Output of a DFT surrogate for possibly hypothetical materials (not first-principles results).

ML-r²SCAN+U predicts that CoZnP2O7 (space group #1) (at 300 K) has a percent of heat-carrying phonon scattering due to four-phonon processes of 14.8.